cadmium orthoarsenate (space group P21/c), Se_{As}
functional: ML-r2SCAN with HSE06 band edges
remark: further charges may be stable
(+1/0) CTL above the VBM: 3.45 eV

ZrGeTe4 (space group Cmc21), Sb_{Te}
functional: ML-r2SCAN+rVV10 with HSE06 band edges
remark: further charges may be stable
(+1/0) CTL above the VBM: 0.01 eV

SmScS3 (space group Pnma), interstitial H
functional: ML-r2SCAN with HSE06 band edges
remark: further charges may be stable; 4f levels left out
(+1/0) CTL above the VBM: 2.06 eV

MgSn2O5 (space group Cmcm), B on O's site
functional: ML-DFT-HSE06
remark: further charges may be stable
(+1/0) CTL above the VBM: 3.14 eV

hafnium oxysulfide (space group P213), Nb_{Hf}
functional: ML-DFT-HSE06
remark: further charges may be stable
(+1/0) CTL above the VBM: 2.00 eV

Ag2CuAsO4 (space group P1), Sr_{Ag}
functional: ML-r2SCAN with HSE06 band edges
remark: further charges may be stable
(+1/0) CTL above the VBM: 0.97 eV

antiperovskite Sr3BiN, O_{Bi}
functional: ML-DFT-HSE06
remark: further charges may be stable
(+1/0) CTL above the VBM: 0.53 eV

Ba4Bi2O (space group I4mm), Te_{Bi}
functional: ML-DFT-HSE06
remark: further charges may be stable
(+1/0) CTL above the VBM: 1.07 eV

germanium carbide (space group P63mc), V_{C}
functional: ML-DFT-r2SCAN
remark: further charges may be stable
(+1/0) CTL above the VBM: 1.18 eV

RbPa3O8 (space group Cmcm), Pa vacancy
functional: ML-r2SCAN with HSE06 band edges
remark: further charges may be stable
(+1/0) CTL above the VBM: 1.05 eV

BeSnAsP (space group I212121), O_{As}
functional: ML-DFT-HSE06
remark: further charges may be stable
(+1/0) CTL above the VBM: 0.18 eV

TaON (space group C2/m), F on O's site
functional: ML-DD-RSH-CAM
remark: further charges may be stable
(+1/0) CTL above the VBM: 3.85 eV

Cd2HfO4 (space group P4122), Nb_{Hf}
functional: ML-DFT-HSE06
remark: further charges may be stable
(+1/0) CTL above the VBM: 3.16 eV

Ca3(PO4)2 (space group R-3m), interstitial O
functional: ML-r2SCAN with HSE06 band edges
remark: further charges may be stable
(+1/0) CTL above the VBM: 1.30 eV

WMoS4 (space group P-3m1), Rh on W's site
functional: ML-r2SCAN+rVV10 with HSE06 band edges
remark: further charges may be stable
(+1/0) CTL above the VBM: 0.11 eV

Ca2GeSe4 (space group Ama2), Ca_{i}
functional: ML-DD-RSH-CAM
remark: further charges may be stable
(+1/0) CTL above the VBM: 2.76 eV

RbCu2VS4 (space group Ama2), H_{i}
functional: ML-DFT-HSE06
remark: further charges may be stable
(+1/0) CTL above the VBM: 0.61 eV

tantalum oxide trifluoride (space group Cmcm), O_{i}
functional: ML-r2SCAN+rVV10 with HSE06 band edges
remark: further charges may be stable
(+1/0) CTL above the VBM: 1.75 eV

ZnC2O4 (space group P21/c), Cl on O's site
functional: ML-r2SCAN with HSE06 band edges
remark: further charges may be stable
(+1/0) CTL above the VBM: 3.20 eV

calcium cyanate (space group R3c), V_{N}
functional: ML-r2SCAN with HSE06 band edges
remark: further charges may be stable
(+1/0) CTL above the VBM: 3.01 eV

gold sesquioxide (space group Fdd2), N_{O}
functional: ML-DFT-HSE06
remark: further charges may be stable
(+1/0) CTL above the VBM: 0.20 eV

Ag2ZnGeS4 (space group I-4), Al_{Ge}
functional: ML-DFT-HSE06
remark: further charges may be stable
(+1/0) CTL above the VBM: 0.01 eV

titanium(IV) oxide (space group Pbcn), C_{O}
functional: ML-DFT-HSE06
remark: further charges may be stable
(+1/0) CTL above the VBM: 3.00 eV

AgHg2F3 (space group C2/m), V_{F}
functional: ML-r2SCAN with HSE06 band edges
remark: further charges may be stable
(+1/0) CTL above the VBM: 1.42 eV

SrMgGe (space group Pnma), Sb on Ge's site
functional: ML-r2SCAN with HSE06 band edges
remark: further charges may be stable
(+1/0) CTL above the VBM: 0.35 eV

bismuth metasilicate (space group P21/c), O_{i}
functional: ML-r2SCAN with HSE06 band edges
remark: further charges may be stable
(+1/0) CTL above the VBM: 0.87 eV

CdZn3Be4Se8 (space group P-42m), F_{Cd}
functional: ML-DD-RSH-CAM
remark: further charges may be stable
(+1/0) CTL above the VBM: 0.78 eV

Ca5Al2P6 (space group Pbam), Se_{P}
functional: ML-DFT-HSE06
remark: further charges may be stable
(+1/0) CTL above the VBM: 0.92 eV

double perovskite Ba2TmNbO6, F_{O}
functional: ML-r2SCAN with HSE06 band edges
remark: further charges may be stable; 4f levels left out
(+1/0) CTL above the VBM: 4.07 eV

ordered MnTe0.5S0.5 (space group No. 156), yttrium substitutional on manganese
functional: ML-r2SCAN+rVV10 with HSE06 band edges
remark: further charges may be stable
(+1/0) CTL above the VBM: 1.53 eV

CaSnTe2 (space group Pm), Sn_{i}
functional: ML-r2SCAN with HSE06 band edges
remark: further charges may be stable
(+1/0) CTL above the VBM: 0.50 eV

BaGa2Si2O8 (space group C2/c), Sn on Ga's site
functional: ML-DFT-HSE06
remark: further charges may be stable
(+1/0) CTL above the VBM: 4.30 eV